Hf4Zn7CuRh10 [Pmm2]
functional: ML-DFT-r2SCAN
elastic constant (C13): 148 GPa

SnInAg6 [No. 123]
functional: ML-DFT-r2SCAN
elastic constant (C13): 80 GPa

CsCeCoS3 [Cmcm]
functional: ML-r2SCAN+rVV10
elastic constant (C13): 16 GPa

CoTiW2S6 [P-62m]
functional: ML-r2SCAN+rVV10
elastic constant (C13): 31 GPa

Tb2CdTe4 [Pnma]
functional: ML-DFT-r2SCAN
elastic constant (C13): 31 GPa

GaFe2Ba2F12 [No. 2]
functional: ML-r2SCAN+U
elastic constant (C13): 42 GPa

Sn2ZnZr6 [No. 189]
functional: ML-DFT-r2SCAN
elastic constant (C13): 81 GPa

Ra13Ba26O36 [No. 71]
functional: ML-DFT-r2SCAN
elastic constant (C13): 46 GPa

Ba4SiAs4 [No. 38]
functional: ML-r2SCAN+rVV10
elastic constant (C13): 24 GPa

Ho3Sc2B6MoW [No. 123]
functional: ML-DFT-r2SCAN
elastic constant (C13): 69 GPa

Ga2AgSrSi [No. 44]
functional: ML-DFT-r2SCAN
elastic constant (C13): 46 GPa

HfScPTe [No. 160]
functional: ML-DFT-r2SCAN
elastic constant (C13): 65 GPa